BiAl₃P₄ [P4̄3m], Al-site vanadium
functional: ML-r2SCAN, against HSE06's band edges
deepest defect energy level (above the VBM or below the CBM, whichever is closer): 0.392 eV

Cd2SnSiP4 [I-4], B on Sn's site
functional: ML-r2SCAN, against HSE06's band edges
deepest defect energy level (above the VBM or below the CBM, whichever is closer): 0.312 eV